About these data: all values are estimated by a machine-learned model of the named method and are neither calculated nor measured. Some random noise has been added.

Estimated segregation energy (energy change on moving the dopant from inside the semiconductor to its most stable interface site) for a single Hf interstitial where Co meets SiGe(110) (remark: an idealized interface) (ML-DFT-r2SCAN): -3.2 eV.
The ML-DFT-r2SCAN functional places the interface segregation energy (referenced to the dopant inside the semiconductor, negative if the best interface site attracts it) for one Nb atom in an interstitial position at the TiAl/Si(100) interface (remark: an idealized interface) at about -2.7 eV.
The ML-DFT-r2SCAN data give the interface segregation energy (lowest-energy interface site minus semiconductor bulk site) for one Mn atom in an interstitial position at the interface between V₃Ge (relaxed from COD 1538974) and Si(111) (remark: an idealized interface) as -3.08 eV.
ML-DFT-r2SCAN predicts the interfacial segregation energy for the YGe/Si(100) interface with Te on the Si sublattice (remark: an idealized interface) to be -2.62 eV.
Going by ML-DFT-r2SCAN, the best-site segregation energy (interface minus semiconductor interior) for Sb on the Si sublattice where CaGe meets Si(100) (remark: an idealized interface) should be about -1.8 eV.
Note that the ML-DFT-r2SCAN bulk-to-interface transfer energy (dopant energy at the best interface site minus that in the semiconductor) for N substituting for Si sitting between the Ba (bcc) film and the Si(100) surface (remark: an idealized interface) is -1.9 eV.
At the ML-DFT-r2SCAN level, the segregation energy (negative when the best interface site is more stable than a site inside the semiconductor) for Sn occupying one Si site at the buried interface of Rh₂Ge-covered Si(100) (remark: an idealized interface) is -0.78 eV.
Density functional theory with ML-DFT-r2SCAN puts the segregation energy (negative when the best interface site is more stable than a site inside the semiconductor) for a single C atom replacing Si at the plane of contact between Li and SiGe(110) (remark: an idealized interface) at -1.1 eV.
For a system consisting of the TiNi₂Ga/Si(111) heterointerface hosting Bi substituting for Si (remark: an idealized interface), the ML-DFT-r2SCAN segregation energy (dopant energy at the best interface site minus that inside the semiconductor) is -0.5 eV.
Property: interface segregation energy (referenced to the dopant inside the semiconductor, negative if the best interface site attracts it); system: an interstitial B atom at the plane of contact between PtSi (MnP type) and Ge(110) (remark: an idealized interface); ML-DFT-r2SCAN value: -2.5 eV.
Within ML-DFT-r2SCAN, the segregation energy (final minus initial energy as the dopant leaves the semiconductor interior for the best interface site) for Ge on a host lattice site at the plane of contact between Al and Si(111) (remark: an idealized interface) comes to -0.20 eV.
What does ML-DFT-r2SCAN give for the dopant segregation energy (best interface site relative to the semiconductor interior, negative if the interface is preferred) of an interface between YB₂ and Si(111) containing In substituting for Si (remark: an idealized interface)? -0.6 eV.
Note that the ML-DFT-r2SCAN interfacial segregation energy (energy at the preferred interface site, taking the semiconductor interior as zero) for an interface between V₅Si₃ and Ge(100) containing Bi at a site normally held by Ge (remark: an idealized interface) is -1.5 eV.
We report the ML-DFT-r2SCAN segregation energy (dopant energy at the best interface site minus that inside the semiconductor) for Zn substituting for Si at an interface site in the TiN/Si(111) stack (remark: an idealized interface) as -2.4 eV.
ML-DFT-r2SCAN predicts the solute segregation energy (energy with the dopant at its preferred interface site less that with it in the semiconductor) for the Nb interstitial at the interface between LaCu₂ and Si(100) (remark: an idealized interface) to be -2.5 eV.
The bulk-to-interface segregation energy that ML-DFT-r2SCAN assigns to Ni₃Sb on Si(100) with the Zr_i defect at the interface (remark: an idealized interface) is about -2.5 eV.
